Zn2Mo3V3 [R32, rhombohedral]
functional: ML-r2SCAN meta-GGA
θD: 450 K

La2Ir5Cu5 [Pmmm]
functional: ML-r2SCAN meta-GGA
θD: 312 K

Sn2Ag8Mg [C2/m, monoclinic]
functional: ML-r2SCAN meta-GGA
θD: 193 K

SnAg4Mg2Ge3 [I-42d, tetragonal]
functional: ML-r2SCAN meta-GGA
θD: 190 K

IrPSe [P213]
functional: ML-r²SCAN+rVV10
θD: 460 K

Sr3Ni2Sn3 [C2/m]
functional: ML-r2SCAN meta-GGA
θD: 219 K

KLaNb4O12 [Amm2]
functional: ML-r2SCAN meta-GGA
θD: 513 K

ZnBaOSe [Cmcm, orthorhombic]
functional: ML-r2SCAN meta-GGA
θD: 295 K

Co2NiRuAs [P4/mmm]
functional: ML-r2SCAN meta-GGA
θD: 438 K

Ga9Ca2La [R-3m, rhombohedral]
functional: ML-r2SCAN meta-GGA
θD: 249 K

GaSrF5 [Immm, orthorhombic]
functional: ML-r2SCAN meta-GGA
θD: 356 K

AgZn7Ga4 [P-3m1]
functional: ML-r2SCAN meta-GGA
θD: 225 K

Sc3SbS4 [I4/mmm]
functional: ML-r²SCAN+rVV10
θD: 384 K

CuCaSrF6 [Imma, orthorhombic]
functional: ML-r2SCAN meta-GGA
θD: 351 K

GaZnZrTi [Pmmm, orthorhombic]
functional: ML-r2SCAN meta-GGA
θD: 390 K

Al7Au3Y [R-3c, rhombohedral]
functional: ML-r2SCAN meta-GGA
θD: 391 K

NiZnK2F6 [Fm-3m, cubic]
functional: ML-r²SCAN+U
θD: 445 K

Al9Pt2Mg3 [Immm, orthorhombic]
functional: ML-r2SCAN meta-GGA
θD: 384 K

MnPu2Si2 [C2/m, monoclinic]
functional: ML-r2SCAN meta-GGA
θD: 290 K

Ga4PtSc5 [P4/mmm, tetragonal]
functional: ML-r2SCAN meta-GGA
θD: 311 K

Al6PdPt5 [Cmmm]
functional: ML-r2SCAN meta-GGA
θD: 286 K

Cr2GaTaTi2 [P63/mmc, hexagonal]
functional: ML-r2SCAN meta-GGA
θD: 394 K

Ti3Ca2O8 [P63mc, hexagonal]
functional: ML-r2SCAN meta-GGA
θD: 477 K

Hf3Co8Zn [I-4m2]
functional: ML-r2SCAN meta-GGA
θD: 283 K